Rough figures, taken from calculations and perturbed at random.

At the approximate r²SCAN+rVV10 with HSE06 band edges level, the hole barrier from HfSSe into GaS for GaS on HfSSe (remark: this method failed a lab check: barrier for holes) is about 0.5 eV.
For a SbI3/BiOBr heterobilayer (remark: this method failed a lab check: barrier for holes), we find the approximate r²SCAN+rVV10 with HSE06 band edges hole barrier from BiOBr into SbI3 to be -1.6 eV.
Note on AlOCl on Mo0.75W0.25S2 (remark: this method failed a lab check: barrier for holes): hole barrier from Mo0.75W0.25S2 into AlOCl with approximate r²SCAN+rVV10 with HSE06 band edges is 2.66 eV.
Within approximate r²SCAN+rVV10 with HSE06 band edges, the hole barrier from HfSSe into Mo0.25W0.75S2 for Mo0.25W0.75S2 on HfSSe (remark: this method failed a lab check: barrier for holes) comes to about 0.22 eV.
